Surrogate-model predictions

Compound, Method, Remark, Work of interfacial separation [J/m2]
film of Cu(100) on SmSF(001), surrogate r2SCAN+rVV10, this method failed a lab check: work of separation, 1.31
film of GdTaO₄(001) on Ta₃N₅(110), surrogate r2SCAN+rVV10, -, 1.52
film of TiN(100) on Os(101̄0), surrogate r2SCAN+rVV10, -, 3.08
I41md TaAs(101) on I41md TaP(103), surrogate r2SCAN+rVV10, -, 2.17